Calculated results with some random noise added

A pair made of S replacing N and Zr replacing Al in wurtzite AlN was studied in approximate hybrid DFT (HSE06), where its binding energy (positive if they attract) (S_N(+1) + Zr_Al(+1) → S_N–Zr_Al(+2)) equals -0.88 eV.